* (110) Rb3MgH5 surface (I4/mcm), from the bulk band edges: ML-hybrid DFT (HSE06) ionisation energy 4.2 eV